crystal, space group, method, binding energy per atom relative to free atoms (SOC included) [eV/atom]
Ir₂MoTa₃V₂Y₈, "Pmm2, No. 25", ML-r²SCAN, 5.35
PtTe₉V₃, "C2/c, No. 15", ML-r²SCAN, 3.25
CMoZr, "P3m1, No. 156", ML-r²SCAN, 6.76
Pb2IClF2, P4/nmm, ML-r²SCAN+rVV10, 3.15
Hg₃Pd₂Pt₂Sc₃, "R3̄m, No. 166", ML-r²SCAN, 3.96
Au₂BaGeSn, "P4/nmm, No. 129", ML-r²SCAN, 3.82
Al₂PtWY, "Amm2, No. 38", ML-r²SCAN, 5.41
Sr3Y4AsPt2Au4, P21/m, ML-r²SCAN, 4.51